According to ML-r2SCAN+rVV10, ordered KNa<sub>4.5</sub>Li<sub>0.5</sub>AlAs<sub>3</sub> in R3m (remark: without LO-TO splitting) has a top optical phonon of 409 cm-1.

At the ML-r2SCAN+rVV10 with HSE06 band edges level, monolayer ZrSe<sub>2</sub> in contact with NbS<sub>2</sub> (remark: this method failed a lab check) shows an electron barrier of 1.05 eV.

According to ML-r2SCAN meta-GGA, GaP<sub>3</sub>O<sub>9</sub> (gallium metaphosphate) in R32 (for T = 300 K) has an isotopically pure lattice thermal conductivity of 2.15 W/(m K).

At the ML-r2SCAN meta-GGA level, Sm<sub>2</sub>Hf<sub>2</sub>ZnCO<sub>10</sub> in P6<sub>3</sub>/mmc (for T = 300 K) shows an isotopically pure lattice thermal conductivity of 2.99 W/(m K).